MgPd<sub>2</sub>S<sub>3</sub> in P2<sub>1</sub>/m, #11 by ML-HSE06, on the structure from r2SCAN+rVV10 => HSE06 electronic dielectric constant 10
sulvanite-type copper tantalum telluride, Cu-site Ni, in the growth that favours it most by ML-r2SCAN+rVV10 with HSE06 band edges (remark: further charges may be stable) => defect formation energy E^f for a mid-gap Fermi level 0.6 eV